Approximate values from a learned model for real and hypothetical materials (not calculations)

formula	symmetry	system	method	remark	(0/-) defect level below the bottom of the conduction band [eV]
AgMg2InTe4	P-42m	Cd on Ag's site	ML-r2SCAN+rVV10 with HSE06 band edges	further charges may be stable	0.01
rhombohedral hafnium(IV) sulfide	R-3m	substitutional nitrogen impurity at the sulfur site (NS)	ML-r2SCAN+rVV10 with HSE06 band edges	further charges may be stable	1.74
monoclinic Bi4Sn2LiCsS10	C2/c	substitutional nitrogen impurity at the sulfur site (NS)	ML-HSE	further charges may be stable	1.21
cubic bismuth rhodium selenide BiRhSe	P213	substitutional carbon impurity at the selenium site (CSe)	ML-r2SCAN with HSE06 band edges	further charges may be stable	0.15